Estimates, from a fitted model

# ML-estimated highest phonon frequency [cm⁻¹]
Ni2C2: 870
CrH12F(N2Cl)2: 3000
CuBiO2 (P-6m2, hexagonal): 640
Cd(CO)2: 1900
Sb0.85Bi0.15Se: 200
Ba4CaSi2N6: 910
CsMgF3: 460
SrGa: 170
Pr4LaAl3O12: 750
Ba3F10Rb4 (Cmce): 310
AgO2: 730
N2SrGe: 830
Zn2AsKO5: 960
ErRh2Ge2: 300
BaP3 (I4/mcm, tetragonal): 460
MgSm2O4: 620